According to ML-DFT (r2SCAN), Sn$_{3}$Ni$_{3}$Tb$_{8}$Se$_{13}$ (No. 31) has a mean sound speed of 2.5 km/s. According to ML-DFT (r2SCAN), W$_{4}$Pt$_{3}$NiSr$_{2}$ (No. 115) has a mean sound speed of 2.4 km/s.